{"compound": "glassy Sc21.4Zr8.1Si7.4O63.1", "method": "ML-r²SCAN+rVV10", "remark": "a learned potential made the glass", "modulus of elasticity in tension [GPa]": 123}
{"compound": "glassy niobium-tellurium-selenium (36 at.% Nb, 39 at.% Te and 25 at.% Se)", "method": "ML-r²SCAN+rVV10", "remark": "a learned potential made the glass", "modulus of elasticity in tension [GPa]": 38.0}